{"compound": "Rb2MgSiO4", "space_group": "Pmn21", "system": "(110) surface", "method": "ML-r2SCAN meta-GGA", "surface energy [J/m^2]": 0.4}
{"compound": "Nb15WC16", "space_group": "Im-3m", "system": "(111) surface", "method": "ML-r2SCAN meta-GGA", "surface energy [J/m^2]": 2.5}
{"compound": "monoclinic BaSrBi4", "space_group": "Pm, #6", "method": "ML-HSE06 hybrid DFT", "estimated band gap [eV]": 0.0}
{"compound": "orthorhombic Na4Sc2Ag2SnGeS12", "space_group": "P2_12_12_1, #19", "method": "ML-r²SCAN+rVV10", "conduction-band effective mass [m_e]": 1.6}
{"compound": "amorphous W81Nb13La6", "method": "ML-r2SCAN meta-GGA", "remark": "a learned potential made the glass; the modulus is about 15% above a fully relaxed glass's", "Young's modulus [GPa]": 163}
{"compound": "monoclinic TiAu5", "space_group": "C2/m, #12", "method": "ML-r2SCAN meta-GGA", "Drude plasma energy ħΩ_p [eV]": 3.8}
{"compound": "orthorhombic Ca2SnN3", "space_group": "Pbca, #61", "method": "ML-HSE06 hybrid DFT", "estimated band gap [eV]": 2.2}
{"compound": "triclinic CuMgWMoO8", "space_group": "P-1, #2", "system": "fluorine replacing oxygen, optimal growth conditions for forming the defect", "method": "ML-r²SCAN with HSE06 band edges", "remark": "further charges may be stable", "midgap formation energy [eV]": -0.2}
{"compound": "InOF(101) (Fddd) covered by Si3N4(10-10) (P31c)", "method": "ML-r²SCAN+rVV10 with HSE06 band edges", "ΔE_v (Si3N4 relative to InOF) [eV]": 2.0}
{"compound": "orthorhombic NH4CrPO4·H2O", "space_group": "Pnma, #62", "method": "ML-r²SCAN+U+rVV10", "m_h [m_e]": 15}
{"compound": "tetragonal LiBC4O8", "space_group": "P-4, #81", "method": "ML-r2SCAN meta-GGA", "estimated band gap [eV]": 4.3}
{"compound": "RbCuMnSe2", "space_group": "I-4m2", "method": "ML-r2SCAN meta-GGA", "conduction-band effective mass [m_e]": 0.3}